Formula & Space group & System & Method & Remark & Result \\
\hline
Ti2Ge6Pd & P4/nmm & (001) surface plane & ML-RPBE & - & H adsorption energy (RPBE) 0.14 eV \\
Cu2NiGeO5 & C2/m & for T = 300 K & ML-r2SCAN+U & - & κ_lat without phonon-isotope scattering 9.3 W/(m·K) \\
Nb0.52Si0.4Bi0.08O2.22 glass & - & - & ML-r2SCAN+rVV10 & a learned potential made the glass & formation energy per atom (E_form) -2.80 eV/atom \\
GeIr2O5 & Pmc2_1 & - & ML-r²SCAN & - & formation energy -1.03 eV/atom \\